Estimates for ideal, clean interfaces

[ML-predicted r2SCAN+rVV10] Pm-3m VRh3(100) on P63/mmc Mg(0001): interfacial work of separation = 3.52 J m⁻²